Estimated by a model fitted to DFT

Calculations on the +3 state of diffusing In interstitials in SiC (F-43m) (3C) with ML-predicted HSE06 yield a kinetic barrier to long-range diffusion of 3.35 eV.